About these data: all values are estimated by a machine-learned model of the named method and are neither calculated nor measured. Some random noise has been added.

Result for the product of interstitial Ru falling into a single Zn vacancy in zinc-blende ZnSe, ML-HSE06 level, pairing energy (isolated neutral defects minus neutral pair, positive if bound): 4.0 eV.
The interfacial work of separation obtained with ML-r2SCAN for Ta(110) on BaO(110) (rock salt structure) with N at a coverage of 1.05 ML trapped beneath the film (remark: not checked against measurements) is about 0.9 J/m2.
The entry for an overlayer of Na(110) on ZrO2(210) (polar orthorhombic hafnia structure) with B at 12.1 atoms per nm² at the buried interface (remark: not checked against measurements) records the ML-r2SCAN relaxed separation energy per unit area as about 1.2 J/m².
The interface segregation energy (lowest-energy interface site minus semiconductor bulk site) for Ti at an interstitial site sitting between the NbB2 (AlB2 type) film and the Ge(001) surface (remark: an idealized interface), according to ML-r2SCAN, is -3.0 eV.
The ML-r2SCAN interfacial segregation energy for a single H interstitial at the interface that Si(001) forms with Y5Sn3 (relaxed from COD 1527516) (remark: an idealized interface) is -1.2 eV.
ML-HSE06 puts the pair binding energy (energy of the isolated neutral defects minus that of the neutral pair) for an extra Ag atom between lattice sites and a single Ni interstitial on neighbouring sites in Ge (Fd-3m) at 0.9 eV.
